A fitted model's guesses for real and hypothetical materials (not simulated directly)

* Cd3InB9O18 in P6_3/m, hexagonal: ML-r²SCAN hole mass 5 mₑ
* TiZrO4F·H2O in P1, triclinic: ML-HSE06 predicted energy band gap 4.0 eV
* amorphous Te73Pb27 oxide: ML-r2SCAN+rVV10 (remark: a learned potential made the glass) density 6.3 g/cm³
* ordered Sc0.125Al0.875N in Cm, monoclinic: ML-r²SCAN εs 9